A fitted model's guesses (not simulated directly):

1. BaNbSbO6 (#163), Eu at the Ba position, under the most favorable growth conditions for the defect: ML-r²SCAN with HSE06 band edges (remark: further charges may be stable) energy of defect formation with the Fermi level at the gap centre -0.16 eV